Estimated by a model fitted to DFT

orthorhombic Cr3C2 (001) deposited on rhombohedral LaAlO3 (01-12) was studied in ML-predicted r2SCAN+rVV10 (remark: this method failed a lab check: work of separation), where its work of separation equals 1.89 J/m².
the TiC (110)/Cu (111) interface was studied in ML-predicted r2SCAN+rVV10 (remark: this method has passed no lab check, and failed one on pairs that react), where its work of separation equals 3.57 J/m².